# Output of a DFT surrogate for real and hypothetical materials

Formula & Symmetry & System & Functional & Remark & Result \\
\hline
crystalline Hf$_{3}$MoN$_{4}$ on an amorphous HfO$_{2}$ substrate, with 2 interfacial O atoms per nm² & - & - & ML-r²SCAN & a learned potential made the glass & unrelaxed work of separation 4.59 J/m² \\
Ga(010) on CaF2(110) (fluorite structure) & - & - & ML-r²SCAN+rVV10 & this method failed a lab check & work of separation 0.37 J/m² \\
CuSn$_{4}$S$_{8}$ & F$\bar{4}$3m & (1 1 0) surface & ML-r²SCAN & - & work function 5.21 eV \\
LiBr & P63mc & - & ML-HSE & - & estimated band gap 6.21 eV \\
La$_{2}$Al$_{3}$In$_{5}$Ni$_{5}$O$_{20}$ & P2$_{1}$ & (0 1 0) surface & ML-r²SCAN & - & ionization energy 5.34 eV \\
Zr (0001)/Zr-terminated SrZrO$_{3}$ (101) & - & - & ML-r²SCAN+rVV10 with HSE06 band edges & - & electron barrier 1.09 eV \\
In$_{0.8125}$Al$_{0.1875}$As$_{0.5625}$P$_{0.4375}$/Al$_{0.75}$In$_{0.25}$As interface on a (001) InP substrate & - & - & ML-HSE06 + SOC & this method failed a lab check & hole barrier from the first layer into the second 0.06 eV \\
BaCo$_{2}$Nb$_{2}$O$_{8}$ & I4$_{1}$/acd & barium vacancy diffusion, ion charge: 3, path: the easiest & ML-r²SCAN on a learned potential's paths & - & migration barrier 2.23 eV \\
NiSi2 on diamond(110) & - & - & ML-r²SCAN & - & interface energy 3.53 J/m² \\
amorphous Nb$_{22}$Ga$_{8}$Te$_{70}$ (at.%) & - & - & ML-r²SCAN+rVV10 & a learned potential made the glass & Young's modulus 27.0 GPa \\
Zr$_{35}$Sc$_{7}$TiGa$_{23}$Mo$_{5}$ & Amm2 & - & ML-r²SCAN & - & shear modulus 61 GPa \\
Sr$_{6}$Zr$_{3}$Ga$_{2}$S$_{3}$O$_{24}$ & P312 & - & ML-r²SCAN & - & formation energy -2.73 eV per atom \\
amorphous In$_{12}$As$_{28}$Sb$_{16}$Te$_{34}$Se$_{10}$ (at.%) & - & - & an ML model of a learned potential & - & density 5.51 g/cm³ \\
HfOs/InGaAs$_{2}$ (001) contact & - & - & ML-r²SCAN with HSE06 band edges & this method failed a lab check & electron barrier -0.15 eV \\
Li$_{4}$CrIrF$_{12}$ & P1 & - & ML-r²SCAN & without LO-TO splitting & highest zone-center phonon 670 cm⁻¹ \\
CaGa on amorphous ZrO2 & - & - & ML-r²SCAN & a learned potential made the glass & unrelaxed work of separation 2.93 J/m² \\